Machine-learning estimates, not calculations

compound	space group	system	functional	result
germanium	-	Ge-site Sr with an adjacent Ge vacancy, q = -2	ML-predicted HSE06	energy barrier for diffusion (excluding formation) 2.24 eV
Y2O3	Ia-3	interstitially diffusing W [+1], bixbyite	ML-estimated r2SCAN	migration barrier 1.83 eV
HfSiO4	I41/amd	Mn migration by the interstitial mechanism, zircon-type, charge +3	ML-estimated r2SCAN	energy barrier for diffusion (excluding formation) 0.63 eV
TaC	-	vacancy-assisted Hf on Ta sites (with V_Ta), rock-salt	ML-estimated r2SCAN	migration barrier 5.04 eV
monoclinic HfO2	-	diffusing Pd interstitials in charge state +2	surrogate r2SCAN	migration barrier 3.67 eV
In2O3	-	Ta_i(+3), bixbyite	ML-r2SCAN	hopping barrier for long-range diffusion 1.81 eV
ZrO2	P42/nmc	migration of interstitial tin, tetragonal, charge +2	ML-estimated r2SCAN	long-range migration barrier 1.97 eV
hexagonal silicon carbide (SiC)	#186	interstitial vanadium diffusion, 4H, q=+2	ML-estimated r2SCAN meta-GGA	migration barrier 3.07 eV